ML-r2SCAN+rVV10 gives a neutral Se vacancy in Bi4Sb12Te3Se21 (P4/mmm) (Se-rich) a net moment change of 0.00 μ_B.
ML-r2SCAN gives a neutral P vacancy defect in orthorhombic Ca$_{2}$P$_{2}$O$_{7}$ (dicalcium pyrophosphate) (Cmc2$_{1}$) (P-rich growth conditions) a net moment change of 0.99 μ_B.
ML-r2SCAN+rVV10 predicts that a neutral Mn vacancy defect in monoclinic Mn$_{2}$TiSe$_{6}$ (C2/m) (Mn-rich growth conditions) has a net moment change of -4.18 μ_B.
ML-r2SCAN gives a neutral Sn vacancy defect in tetragonal GeSnS$_{4}$ (I$\bar{4}$) (Sn-rich growth conditions) a net moment change of -0.01 μ_B.
ML-r2SCAN predicts that a neutral Pt vacancy defect in monoclinic Ca$_{3}$Y$_{3}$BPt$_{2}$Rh$_{3}$ (P2/m) (Pt-rich growth conditions) has a net moment change of 0.00 μ_B.
ML-r2SCAN predicts that a neutral Al vacancy in Ta2Al (I4/mcm) (Al-rich) has a net moment change of 0.00 μ_B.
ML-r2SCAN gives a neutral Cr vacancy defect in orthorhombic WMn$_{2}$Cr$_{4}$ (Immm) (Cr-rich growth conditions) a net moment change of 2.43 μ_B.
ML-r2SCAN+rVV10 predicts that a neutral O vacancy defect in triclinic C$_{12}$H$_{11}$CdF$_{2}$N$_{5}$O$_{3}$ (P$\bar{1}$) (O-rich growth conditions) has a net moment change of -0.01 μ_B.
ML-r2SCAN predicts that a neutral Zn vacancy defect in cubic Ti$_{3}$Zn (Fm$\bar{3}$m) (Zn-rich growth conditions) has a net moment change of 0.06 μ_B.
ML-r2SCAN gives a neutral As vacancy defect in tetragonal TiAs (titanium monoarsenide) (I4$_{1}$md) (As-rich growth conditions) a net moment change of 0.01 μ_B.
ML-r2SCAN predicts that a neutral O vacancy in Y2Al4O9 (Pbam) (O-rich) has a net moment change of 0.00 μ_B.
ML-r2SCAN gives a neutral Fe vacancy defect in cubic Fe$_{2}$Pd$_{2}$O$_{7}$ (Fd$\bar{3}$m) (Fe-rich growth conditions) a net moment change of 4.19 μ_B.